# Surrogate-model predictions for real and hypothetical materials

ML-r2SCAN+rVV10 with HSE06 band edges predicts that Fm-3m Cu(100) on P-1 Fe3Al2Si3(001) (remark: this method failed a lab check) has an electron barrier of 0.88 eV. ML-r2SCAN+rVV10 gives a neutral O-site vacancy (V_O) in Ga₂Cd₂GeO₇ [P2₁] (oxygen-rich environment) a formation energy of 3.52 eV. ML-r²SCAN predicts that Al at infinite dilution in bcc Nb has a heat of solution from its element of -0.75 eV. ML-r2SCAN+rVV10 gives a (102)-oriented SnBe₂SiSb₄ surface [I4̄2m] an ionization energy of 4.85 eV. ML-r2SCAN+U gives a (112̄6)-oriented SrMnSe₂O₈ surface [R3̄] (from the bulk band edges) an ionization energy of 7.12 eV. ML-r2SCAN+rVV10 with HSE06 band edges predicts that a Cu₃NbS₄(110)/MgAl₂C₂(0001) stack has a valence offset (film less substrate) of -1.12 eV. an ML model of a dielectric-dependent hybrid + spin-orbit coupling gives the Ca₀.₅Pb₀.₅Zr₀.₇₅Hf₀.₂₅O₃/SrSnO₃ heterojunction on a (001) BiInO₃ substrate (remark: this method failed a lab check) an electron barrier from the first layer into the second of -1.93 eV. ML-r²SCAN predicts that iron-boron-phosphorus glass (58 at.% Fe, 12 at.% B and 30 at.% P) (remark: a learned potential made the glass) has a density of 6.35 g/cm³. ML-r²SCAN predicts that W₄YNa₅O₁₆ [I4₁/a] has a mean electron effective mass of 5.0 m_e. ML-HSE06 + spin-orbit coupling predicts that the InₓAl₁₋ₓP (x = 0.8125)/InₓAl₁₋ₓSb (x = 0.1875) heterojunction on a (001) In₀.₈₇₅Ga₀.₁₂₅As substrate (remark: this method failed a lab check) has an electron barrier from the first layer into the second of 0.61 eV. ML-r2SCAN with hybrid band edges predicts that Zr₀.₆Nd₀.₄O₁.₈ deposited on AlGaAs₂ (remark: a learned potential made the glass; this method failed a lab check; 4f levels left out) has an electron barrier of 1.09 eV. ML-r²SCAN gives crystalline VWN₂ deposited on ZrO₂, with 7 O/nm² at the interface (remark: a learned potential made the glass; this method failed a lab check) an effective work function of 5.25 eV.